Estimates for ideal, clean interfaces

Within ML-estimated r2SCAN+rVV10, the SrHfO₃ (101) (Pnma)/CaS (100) (Fm3̄m) interface is found to have a work of separation of 1.8 J/m². the PdSb₂ (100) (Pa3̄)/TiW (100) (Fd3̄m) [bcc (100)] interface was studied in ML-estimated r2SCAN+rVV10, where its work of separation equals 2.9 J/m². Within ML-estimated r2SCAN+rVV10, Pd (001) on a VB (111) substrate (remark: this method has passed no lab check, and failed one on pairs that react) is found to have a work of separation of 4.3 J/m². I41md NbAs(001) on P4/mbm V3B2(110) was studied in ML-estimated r2SCAN+rVV10, where its work of separation equals 4.7 J/m². the BaSe₃ (100) (P4̄2₁m)/GaSb (111)A (F4̄3m) interface was studied in ML-estimated r2SCAN+rVV10, where its work of separation equals 1.3 J/m². the NiS (022̄1) (R3m)/ScGe₂ (010) (Cmcm) interface was studied in ML-estimated r2SCAN+rVV10, where its work of separation equals 2.3 J/m². the TaIrTe₄ (001) (Pmn2₁)/Al (110) (Fm3̄m) interface was studied in ML-estimated r2SCAN+rVV10, where its work of separation equals 0.6 J/m². P42/nmc HgI2(001) on P63/mmc MoS2(0001) was studied in ML-estimated r2SCAN+rVV10, where its work of separation equals 0.2 J/m². the Hf₃Te₂ (001) (I4/mmm)/RbAlF₄ (001) (P4/mbm) interface was studied in ML-estimated r2SCAN+rVV10 (remark: this method failed a lab check: work of separation), where its work of separation equals 0.1 J/m². the Sc₃InN (110) (Pm3̄m)/PdCu₃ (100) (Pm3̄m) interface was studied in ML-estimated r2SCAN+rVV10, where its work of separation equals 2.8 J/m². the Na (110) (Im3̄m)/ZrW₂ (110) (Fd3̄m) interface was studied in ML-estimated r2SCAN+rVV10, where its work of separation equals 1.4 J/m². the Pt₃Si (110) (C2/m)/SrGa₄O₇ (100) (C2/c) interface was studied in ML-estimated r2SCAN+rVV10 (remark: this method failed a lab check: work of separation), where its work of separation equals 2.3 J/m².